{"formula": "amorphous Sc56Fe40B4", "xc": "ML-r2SCAN meta-GGA", "remark": "a learned potential made the glass", "energy of formation from the elements [eV atom⁻¹]": 0.06}
{"formula": "Mn₃In (101̄0) surface", "sg": "P6₃/mmc, hexagonal", "xc": "an ML model of the study of adsorption in HSE06 (starting from r2SCAN's structures)", "ΔE_ads(NH₃) at the HSE06 level [eV]": -0.69}
{"formula": "VC₃ (221) surface", "sg": "Pm3̄m, cubic", "xc": "ML-r2SCAN meta-GGA", "surface energy γ [J/m2]": 0.86}
{"formula": "bilayer MnPTe3", "xc": "ML-r2SCAN+rVV10", "remark": "this method failed a lab check", "reversible work of separation per unit interface area [J/m2]": 0.286}